Surrogate-model predictions

[estimated HSE06] rutile SnO2 (P42/mnm), H interstitial as a nearest neighbour of Cl on the O sublattice: Fermi-level-dependent binding energy at the valence band's top = -0.37 eV
[ML-HSE06] monoclinic Ga2O3, Li replacing a Ga atom paired with Y at a Ga site: charge-conserving binding energy for Li_Ga(+1) + Y_Ga(0) → Li_Ga–Y_Ga(+1) = 0.52 eV
[ML-estimated HSE06] HfO2 (Pca21), Li on Hf's site next to Zr on Hf's site: binding energy (positive if they attract) (between neutral defects) = 0.08 eV
[surrogate HSE06] silicon, interstitial Co atom adjacent to Te on the Si sublattice: Fermi-level-dependent binding energy at mid-gap = -0.15 eV